| Compound | Functional | ΔG$_{seg}$ (bulk → GB) [eV] |
|---|---|---|
| gallium in aluminum at 900 K | ML-r²SCAN | -0.2 |